# Approximate values from a learned model for real and hypothetical materials

Crystal, Method, Remark, Formation energy [eV/atom]
amorphous As62Ta25Y13 oxynitride with 7% N, ML-r²SCAN, a learned potential made the glass, -2.3
non-crystalline Si-La-Ta-O (cation ratio Si:La:Ta = 56:37:7), ML-r²SCAN, a learned potential made the glass, -3.2
amorphous Al39Si31Sr30 oxynitride with 21% N, ML-r²SCAN, a learned potential made the glass, -2.7
non-crystalline antimony-tellurium (7 at.% Sb and 93 at.% Te), ML-r²SCAN+D3, a learned potential made the glass, 0.1